Machine-learning estimates, not calculations

surrogate HSE06 gives the Ga_Al-N_O complex in alpha-Al2O3 (R-3c) a pair binding energy at total charge +3 of 0.23 eV.
ML-HSE06 gives a nearest-neighbor pair of interstitial O and Bi replacing a C atom in 3C-SiC (F-43m) a binding energy associated with Bi_C(+1) + O_i(+1) → Bi_C–O_i(+2) of 0.02 eV.
ML-predicted HSE06 gives Ga occupying one O site in the first coordination shell of a vacancy left by a missing Zr atom in monoclinic ZrO2 a binding energy (positive if they attract) (Ga_O(+5) + v_Zr(-4) → Ga_O–v_Zr(+1)) of 6.36 eV.
ML-estimated HSE06 gives a vacant Hf site next to an extra, interstitial O atom in monoclinic HfO2 (P21/c) a binding energy for E_F pinned at the conduction band's bottom of -0.61 eV.